Crystal  Space group  Case  Method  Specific surface energy [J m-2]
Sc6PtP2S3  C2/m  (31-2) surface  ML-r²SCAN  0.79
orthorhombic LaFe2C2 (lanthanum iron carbide)  Fddd  (111) face  ML-r²SCAN  1.43
tetragonal intermetallic RhPd2Ga3  P4/mmm  (102) face  ML-r²SCAN  1.11
cubic intermetallic CaNi4Bi12  Im-3  (110) face  ML-r2SCAN+rVV10  0.63